# Properties predicted by machine learning for known or invented materials (not calculations)

ordered GeTe₂Se₀.₆S₀.₄ (space group R3m); ML-r2SCAN+rVV10; bulk modulus B0 29.8 GPa
Sc₁₅MoN₁₆ (space group Im-3m); ML-r2SCAN; bulk modulus B0 218 GPa
Ga2Cu4Si4GeSb (space group C2/m); ML-r2SCAN+rVV10; bulk modulus B0 99 GPa
LaCuIr₃Ge (space group I4mm); ML-r2SCAN; bulk modulus B0 184 GPa
Mg₂GeNbO₅N (space group P-1); ML-r2SCAN; bulk modulus B0 153 GPa
Pa7SiAs2P (space group C2/m); ML-r2SCAN; bulk modulus B0 119 GPa
Y₆Mg₂₃Bi (space group Fm-3m); ML-r2SCAN; bulk modulus B0 43.4 GPa
Na₃Cd₂SbO₆ (space group Fddd); ML-r2SCAN; bulk modulus B0 98 GPa
Ca₂MgTa₂ (space group C2/c); ML-r2SCAN+rVV10; bulk modulus B0 44.5 GPa
Cr₅B₆ (space group Pmma); ML-r2SCAN; bulk modulus B0 256 GPa
LiLa₂S₃ (space group C2/m); ML-r2SCAN; bulk modulus B0 59 GPa
TaVNi₂B₆ (space group Cmcm); ML-r2SCAN; bulk modulus B0 287 GPa